Estimates for ideal, clean interfaces

V(100) on top of Co₃O₄(100) by ML-predicted r2SCAN+rVV10 (remark: this method failed a lab check: work of separation) -> W_sep 5.31 J/m²
Ta₃AlC₂(0001) on top of ScSe(100) by ML-predicted r2SCAN+rVV10 -> W_sep 2.16 J/m²